Estimates from a network trained on simulations (not simulated directly):

[ML-r²SCAN with HSE06 band edges] Sc6WO12 (space group No. 148), niobium-for-tungsten substitution (Nb_W) (remark: further charges may be stable): E(0/-) - E_VBM = 0.84 eV
[ML-r²SCAN with HSE06 band edges] ScRh3/gallium phosphide (100) stack (remark: this method failed a lab check): E_c − E_F at the interface = 1.02 eV
[ML-r2SCAN] Ti2TaC (space group C2/m): bulk modulus B_0 = 165 GPa
[ML-r²SCAN+rVV10] 50.4Al2O3-17.6Ga2O3-31.9ZrO2 glass (mol%) (remark: a learned potential made the glass): formation energy per atom = -3.06 eV atom⁻¹
[ML-r²SCAN+rVV10] Ca6Mg3SiSb2N2 (space group No. 164): estimated band gap E_g = 0.35 eV
[ML-r2SCAN] Ac3Ta2O2N5 (space group No. 139): hole eff. mass = 0.82 mₑ
[ML-r2SCAN] ordered Ba0.5Ca0.5Zn5 (space group No. 47): estimated band gap E_g = 0.00 eV
[ML-r2SCAN] CdBiO2Cl (110) (space group No. 63): ionization energy = 6.30 eV
[ML-r2SCAN] NdAsO4 (space group P21/c) (remark: without LO-TO splitting): top zone-centre optical mode = 896 cm⁻¹
[ML-r2SCAN] La2WMoC3 (space group No. 8): E_form = -0.28 eV atom⁻¹
[ML-r²SCAN+rVV10] Ba6Bi2Te3 (110) (space group No. 12): γ_surf = 0.47 J/m²
[ML-r2SCAN] Li53Cu14B6 (space group No. 84): shear modulus μ = 12.8 GPa
[ML-r2SCAN] LiAgAt2 (space group P3m1), temperature: 300: lattice contribution to the thermal conductivity at 300 K (directional average, single isotope per element, r2SCAN + BTE) = 0.66 W/mK
[ML-r2SCAN] Ni7Ti16N24 (space group No. 47): bulk modulus B_0 = 249 GPa
[ML-r²SCAN+D3] Ga26S14Te54Se6 glass (remark: a learned potential made the glass): estimated electronic gap not counting tail states = 1.10 eV
[ML-r2SCAN] Pt3Tl2 (space group No. 194): bulk modulus B_0 = 135 GPa